Surrogate-model predictions

When a S(O)-Te(O) pair in monoclinic ZrO2 is calculated with ML-estimated HSE06 (remark: shallow levels aren't counted), the (4+/6+) transition level below the conduction band is 4.07 eV. When an Al(Ti)-K(i) pair in rutile TiO2 is calculated with ML-HSE06 (remark: shallow levels aren't counted), the (0/+) donor level below the conduction band is 3.02 eV. When As on O's site next to Hf on Al's site in theta-Al2O3 in C2/m is calculated with estimated HSE06 (remark: shallow levels aren't counted), the (2+/3+) triple donor level below the conduction band is 5.79 eV. When a Ca(Ga)-Na(i) pair in monoclinic Ga2O3 is calculated with estimated HSE06 (remark: shallow levels aren't counted), the (0/+) donor level below the conduction band is 3.68 eV. When a Hf(W)-Zr(W) pair in 2H-WSe2 is calculated with ML-predicted HSE06 (remark: shallow levels aren't counted), the (2-/-) double acceptor level below the conduction band is 0.94 eV. We ran ML-HSE06 on a Sr(Hf)-Co(i) pair in monoclinic HfO2 in No. 14 (remark: shallow levels aren't counted) and found that its (+/3+) transition level below the conduction band is 5.23 eV. When a Ca(Ga)-Fe(i) pair in GaN is calculated with ML-HSE06 (remark: shallow levels aren't counted), the (-/0) acceptor level below the conduction band is 0.04 eV. When a B(Al)-Mn(Al) pair in AlN is calculated with ML-predicted HSE06 (remark: shallow levels aren't counted), the (-/0) acceptor level below the conduction band is 3.25 eV. We ran ML-estimated HSE06 on a La(Mo)-Be(i) pair in 2H-MoS2 in No. 194 (remark: shallow levels aren't counted) and found that its (0/+) donor level below the conduction band is 0 eV. When a Na(Si)-Li(i) pair in α-quartz SiO2 in No. 154 is calculated with ML-predicted HSE06 (remark: shallow levels aren't counted), the (2-/-) double acceptor level below the conduction band is 4.09 eV. We ran ML-HSE06 on a Ti(In)-Cu(i) pair in cubic In2O3 (remark: shallow levels aren't counted) and found that its (2+/3+) triple donor level below the conduction band is 1.52 eV. We ran ML-predicted HSE06 on a Mo(Ga)-Ti(Ga) pair in GaAs (remark: shallow levels aren't counted) and found that its (+/2+) double donor level below the conduction band is 0.98 eV. We ran estimated HSE06 on an Ag(Hf)-Zn(Si) pair in zircon-type HfSiO4 (remark: shallow levels aren't counted) and found that its (0/+) donor level below the conduction band is 6.84 eV.